Values estimated by a neural network for real and hypothetical materials:

compound & symmetry & system & method & surface energy per unit area [J m⁻²] \\
\hline
TaW$_{3}$Mo$_{2}$ & Imma, no. 74 & (130) surface & ML-r2SCAN meta-GGA & 3.6 \\